All values below are estimates from a machine-learned model of what the named method would give, not calculations or measurements. Some random noise has been added.

The table lists the ML-r2SCAN film-substrate work of separation (including relaxation, with the impurity remaining on the surface where it is more stable) for the NiAl(110)-on-γ-LiAlO2-structured LiAlO2(100) interface carrying 5.5 atoms/nm² of B (remark: not checked against measurements) as 0.27 J/m^2.
The relaxed separation work (lower of the values for leaving the impurity on the film or on the substrate) obtained with ML-r2SCAN+rVV10 for the Au(111)/rutile-structured SnO2(110) junction incorporating N at an areal density of 3.5 nm^-2 (remark: this method failed a lab check: a work of adhesion's change between two substrates) is about 0.51 J/m^2.
The table lists the ML-HSE06 Eb (neutral pair from neutral constituents, energy released on pairing) for a complex of the Ru interstitial and a Pt substitutional (Ruᵢ–Pt_{Ge}) in diamond-cubic Ge (Fd3̄m, #227) as 1.36 eV.
At the ML-HSE06 level, the complex binding energy for neutral defects (isolated defects minus complex) for Hf on Ge's site next to Nb on Si's site in zinc-blende SiGe (F-43m, an ordered alloy) is about 2.3 eV.
The ML-HSE06 number for the E_bind for neutral pair from neutral constituents (positive if bound) of Re on Si's site next to interstitial F in diamond cubic Si (Fd-3m) is about 1.1 eV.
Turning to Cd on Si's site next to interstitial Al in zinc-blende SiGe (F-43m, an ordered alloy), the ML-HSE06 complex binding energy (isolated defects minus complex) for neutral pair from neutral constituents amounts to 2.1 eV.
